Neural-network predictions for possibly hypothetical materials (not simulated directly):

SrLaAuSe$_3$ (space group Cmcm) by ML-r2SCAN+rVV10 -> conduction-band effective mass 0.45 m_0
YGeO$_3$F (space group C2/m) by ML-DFT-r2SCAN -> conduction-band effective mass 0.51 m_0
Cs$_2$MgMnH$_6$ (space group P$\bar{3}$m1) by ML-DFT-r2SCAN -> conduction-band effective mass 2.58 m_0
tricalcium aluminate (space group C2/c) by ML-DFT-r2SCAN -> conduction-band effective mass 0.50 m_0
KRa$_2$Ni$_2$F$_9$ (space group R3m) by ML-r2SCAN+U -> conduction-band effective mass 11.6 m_0
Mg$_2$Ga$_3$CrS$_8$ (space group R$\bar{3}$m) by ML-DFT-r2SCAN -> conduction-band effective mass 0.73 m_0
GdTiO3 (space group Pnma) by ML-r2SCAN+U -> conduction-band effective mass 2.70 m_0
SrCaAgF5 (space group Pna21) by ML-DFT-r2SCAN -> conduction-band effective mass 0.66 m_0
Mg3Ta2O8 (space group Pccn) by ML-DFT-r2SCAN -> conduction-band effective mass 2.56 m_0
Ge$_3$RuO$_8$ (space group Immm) by ML-DFT-HSE06 -> conduction-band effective mass 2.35 m_0
YInSeO6 (space group P-31c) by ML-DFT-r2SCAN -> conduction-band effective mass 0.53 m_0
MgLaAlO$_4$ (space group P4$_1$22) by ML-r2SCAN+U -> conduction-band effective mass 0.80 m_0
TlHg(SO$_3$)Br$_2$ (space group P6$_3$/mmc) by ML-r2SCAN+rVV10 -> conduction-band effective mass 0.97 m_0
AsN (space group Cm) by ML-r2SCAN+rVV10 -> conduction-band effective mass 0.45 m_0
Li$_2$Nb$_4$O$_{11}$ (space group C2/c), carriers: electrons by ML-HSE06 with spin-orbit coupling where it matters, over all directions -> conduction-band effective mass 1.52 m_0
LaNdAs$_7$P$_7$ (space group C2/c) by ML-DFT-r2SCAN -> conduction-band effective mass 0.51 m_0